All results below come from a machine-learned surrogate that estimates what the named method would give; none is a calculation or measurement. Some random noise has been added.

Going by ML-predicted r2SCAN, the segregation energy (dopant energy at the best interface site minus that inside the semiconductor) for a substitutional In atom at the Si(110) face beneath a layer of YPt2 (remark: an idealized interface) should be -1.68 eV.
Using ML-predicted r2SCAN, we find that the segregation energy (minimum dopant energy over interface sites minus its energy within the semiconductor) for the TiN/SiGe(001) heterointerface hosting an interstitial S atom (remark: an idealized interface) is about -4.8 eV.
For the segregation energy (dopant energy at the best interface site minus that inside the semiconductor) for P on the Si sublattice at the plane of contact between Ni and SiGe(110) (remark: an idealized interface), the ML-predicted r2SCAN value is -1.49 eV.
The ML-predicted r2SCAN data give the segregation energy per atom (most stable interface position minus a position inside the semiconductor) for NbN on Si(001) with interstitial S at the interface (remark: an idealized interface) as about -2.4 eV.
The predicted energy of segregation (dopant at the optimal interface site minus dopant in the semiconductor) for Bi occupying one Si site at the boundary between Si(111) and a film of ScSi (CrB type) (remark: an idealized interface), using ML-predicted r2SCAN, is -1.9 eV.
